Compound & Symmetry & Case & Functional & Remark & Result \\
\hline
MoTe$_2$ monolayer in contact with HfTe$_2$ & - & - & ML-r2SCAN+rVV10 with HSE06 band edges & this method failed a lab check & electron barrier 1.10 eV \\
amorphous Zr41Al35Sc24 oxide & - & - & ML-r2SCAN with HSE06's shift & a learned potential made the glass; this method failed a lab check & estimated Tauc gap 5.36 eV \\
film of CoSn$_2$ on Ge(110) & - & - & ML-r2SCAN meta-GGA & - & interface energy 0.66 J/m² \\
ZnInPSe & R3m & (10-14) surface & ML-r2SCAN+rVV10 & - & surface energy 0.81 J/m2 \\
Al0.5625Ga0.4375P/AlAs on InAs(001) & - & - & ML-HSE06+SOC & this method failed a lab check & electron barrier from the first layer into the second 0.27 eV \\
tetragonal TiAlN$_2$(110) [rock salt (100)] covered by delafossite PtCoO$_2$(01$\bar{1}$2), coincidence cell 4 & - & - & ML-r2SCAN+rVV10 & this method failed a lab check & work of separation 2.62 J/m² \\
hexagonal GaN(10$\bar{1}$0) covered by tetragonal Si$_3$Ge(110) [diamond structure (100)] & - & - & ML-r2SCAN+rVV10 & this method failed a lab check & work of separation 2.38 J/m² \\
CaLaInTeSe$_6$ & #5 & - & ML-r2SCAN meta-GGA & - & estimated band gap 1.17 eV \\
Co$_2$GeTe$_5$ & #12 & - & ML-r2SCAN+rVV10 & - & plasma frequency 2.18 eV \\
Hf(0001)–BaF$_2$(110) (fluorite type) interface & - & - & ML-r2SCAN+rVV10 & this method failed a lab check & work of separation 0.76 J/m² \\
a-In-Hf-Y-O (cation ratio In:Hf:Y = 59:29:12) & - & - & ML-r2SCAN+rVV10 & a learned potential made the glass & density 7.44 g/cm³ \\
Na$_2$GeIrO$_6$ & #14 & iridium diffusion via vacancies, ion charge: 2, path: the easiest & ML-HSE06 on a learned potential's paths & - & migration barrier 2.83 eV \\
CsMg4SbAs2 & P4/mmm & neutral Cs vacancy, Cs-rich & ML-r2SCAN+rVV10 & - & defect formation energy 2.60 eV \\
a-Sn-Ga-Si-O (cation ratio Sn:Ga:Si = 68:25:7) & - & - & ML-r2SCAN+rVV10 & a learned potential made the glass & formation energy -1.87 eV/atom \\
LaHfNbO6 & P-31c & - & ML-r2SCAN meta-GGA & without LO-TO splitting & top optical phonon 734 cm-1 \\
TiCo3B2 & P6/mmm & (10-12) surface & ML-r2SCAN meta-GGA & - & work function 4.59 eV \\
tetragonal ZnCN$_2$(110) covered by tetragonal YSi$_2$(103) & - & - & ML-r2SCAN+rVV10 & this method failed a lab check & work of separation 0.65 J/m² \\
a-Zr$_{0.8}$Ge$_{0.2}$O$_2$/InAlAs$_2$ insulator-semiconductor interface & - & - & ML-r2SCAN with hybrid band edges & a learned potential made the glass; this method failed a lab check & electron barrier 1.40 eV \\
amorphous germanium-tellurium-selenium (19 at.% Ge, 37 at.% Te and 44 at.% Se) & - & - & ML-r2SCAN with HSE06's shift & a learned potential made the glass; this method failed a lab check & estimated Tauc gap 1.02 eV \\
InAlP2 & R3m & Sn on In's site & ML-r2SCAN+rVV10 with HSE06 band edges & further charges may be stable & transition level above valence band (+1/0) 2.08 eV \\
AuZn on H-terminated diamond(110) & - & - & ML-r2SCAN meta-GGA & - & interface energy -0.28 J/m² \\
intermetallic Sc$_2$Ru$_3$Sn$_2$ & #139 & neutral point defect $\mathrm{Va_{Ru}}$, Ru-rich conditions & ML-r2SCAN meta-GGA & - & defect formation energy 0.67 eV \\
Mg$_{11}$MnTe$_3$Se$_{10}$ & #157 & point defect $\mathrm{O_{Se}}$ & ML-r2SCAN+rVV10 with HSE06 band edges & further charges may be stable & transition level above valence band (0/-1) 1.63 eV \\
MgSc$_4$Hf(PO$_4$)$_6$ & #5 & neutral point defect $\mathrm{Va_{O}}$, O-rich conditions & ML-r2SCAN meta-GGA & - & defect formation energy 4.64 eV \\